Approximate values from a learned model for materials that may not exist (not calculations):

amorphous Si-La-Sr-O-N (cation ratio Si:La:Sr = 84:12:4, N/(N+O) = 0.19) was studied in ML-r2SCAN (remark: a learned potential made the glass), where its formation energy per atom equals -2.62 eV per atom. Within ML-r2SCAN, C in the Co matrix (T = 850 K) is found to have a free energy of grain boundary segregation of -0.65 eV. Cs1 Li1 O4 S1 (space group F-43m) was studied in ML-HSE06, where its estimated bandgap energy equals 7.18 eV. Within ML-r2SCAN with HSE06's shift, amorphous WSrOx (W:Sr = 78:22) (remark: a learned potential made the glass; this method failed a lab check) is found to have an estimated optical band gap (Tauc) of 4.29 eV. Within ML-r2SCAN+rVV10, C14H8NiN8 (space group C2/c) is found to have an electron effective mass of 7.1 m_0. Within ML-HSE06, Ti3TePb4O12 (space group P31c) is found to have an estimated bandgap energy of 3.15 eV. C1 Ca6 In1 (space group C2/m) was studied in ML-r2SCAN+rVV10, where its formation energy from the elements equals -0.16 eV per atom. Within ML-r2SCAN+rVV10 with HSE06 band edges, NiAl (110) on a corundum-structured Ga2O3 (11−20) substrate is found to have an n-type Schottky barrier of 0.46 eV. Within ML-r2SCAN, a (100)-oriented La1 O5 Ti1 Y1 surface (space group C2/c) is found to have an E_surf of 0.79 J m-2. VRuF8 (space group Pnnm) was studied in ML-HSE06, where its estimated bandgap energy equals 2.78 eV. Within ML-r2SCAN with HSE06 band edges, a substitutional Sb impurity at the O site in In1 O3 Sc1 (space group R-3) (defect formation energy minimized over growth conditions) (remark: further charges may be stable) is found to have a formation energy for EF in the middle of the band gap of 4.56 eV. A single vanadium impurity atom in Bi (space group R-3m) was studied in ML-r2SCAN+rVV10, where its ΔH_sol (elemental solute reference) equals 1.65 eV.